Surrogate-model predictions

| compound | case | method | result |
|---|---|---|---|
| theta-Al2O3 | complex of a Hf_Al substitution and a Te_O substitution | ML-estimated HSE06 | charge-neutral pair binding energy 0.56 eV |
| wurtzite GaN | nearest-neighbour pair of substitutional P on the N site and an extra C atom between lattice sites | estimated HSE06 | complex binding energy with E_F at the conduction band's bottom 0.36 eV |
| tetragonal ZrO2 | interstitial Ru atom [+2] | ML-r2SCAN | diffusion barrier 2.56 eV |
| SiC | Sn_C–V_C pair in the -2 charge state, 4H | ML-HSE06 | energy barrier for diffusion (excluding formation) 4.67 eV |